Estimated by a model fitted to DFT

ML-estimated r2SCAN+rVV10 predicts that the zircon-type YVO4(100)/tetragonal RbN3(100) interface has a work of separation (WoS) of 0.92 J m⁻².

ML-estimated r2SCAN+rVV10 gives a Pt3Sn(111)/Sr-terminated cubic perovskite-structured SrMoO3(001) stack (remark: this method has passed no lab check, and failed one on pairs that react) an interfacial cleavage energy of 1.55 J m⁻².

ML-estimated r2SCAN+rVV10 gives the cubic LaB6(111)/cubic VN(100) interface a work of separation (WoS) of 1.31 J m⁻².

ML-estimated r2SCAN+rVV10 predicts that P63/mmc Ta4AlC3(0001) on Pm-3m NiAl(111) has a work of separation (WoS) of 4.5 J m⁻².

ML-estimated r2SCAN+rVV10 gives the orthorhombic Pt3Ge2(100)/hexagonal V2AlC(0001) interface a work of separation (WoS) of 4.45 J m⁻².

ML-estimated r2SCAN+rVV10 gives P63/mmc Ru(10-10) on R-3m RbLuO2(0001) (remark: this method failed a lab check: work of separation) a work of separation (WoS) of 0.65 J m⁻².

ML-estimated r2SCAN+rVV10 gives P6/mmm HfB2(11-20) on R-3m Bi4Se3(0001) a work of separation (WoS) of 1.38 J m⁻².

ML-estimated r2SCAN+rVV10 gives the cubic Mo3Ge(110)/cubic Ca(110) interface a work of separation (WoS) of 2.45 J m⁻².

ML-estimated r2SCAN+rVV10 predicts that the hexagonal Ho(0001)/cubic Mg2Si(110) interface (remark: this method failed a lab check: work of separation) has a work of separation (WoS) of 2.06 J m⁻².

ML-estimated r2SCAN+rVV10 predicts that a Hf(0001)/CrB-structured VB(101) stack (remark: this method has passed no lab check, and failed one on pairs that react) has an interfacial cleavage energy of 4.56 J m⁻².

ML-estimated r2SCAN+rVV10 predicts that the body-centered cubic Mo(110)/rhombohedral KTbS2(10-14) interface (remark: this method failed a lab check: work of separation) has a work of separation (WoS) of 1.72 J m⁻².

ML-estimated r2SCAN+rVV10 gives the cubic PrN(100)/orthorhombic Bi2TeO6(010) interface a work of separation (WoS) of 2.25 J m⁻².